Estimated by a model fitted to DFT

ML-estimated HSE06 hybrid DFT predicts that the Be–Ba complex (Be(i)–Ba(Hf)) in monoclinic hafnium oxide [P21/c] (remark: shallow levels aren't counted) has a (0/2+) transition level above the valence band of 1.07 eV.